# Neural-network predictions for real and hypothetical materials

| Compound | Functional | Remark | Estimated gap with tail states [eV] |
|---|---|---|---|
| a-Sr0.61Si0.39O1.063N0.218 | ML-HSE06 | a learned potential made the glass | 3.73 |